ML-HSE06 with spin–orbit coupling gives In0.3125Ga0.6875As0.0625Sb0.9375/In0.5625Al0.4375P on InAs(001) (remark: this method failed a lab check) a conduction-band edge of In0.5625Al0.4375P above that of In0.3125Ga0.6875As0.0625Sb0.9375 of 0.06 eV.

ML-HSE06 with spin–orbit coupling predicts that the In0.6875Ga0.3125P/In0.875Ga0.125As interface, coherently strained to (001)-oriented GaSb (remark: this method failed a lab check) has a conduction-band edge of In0.875Ga0.125As above that of In0.6875Ga0.3125P of -0.45 eV.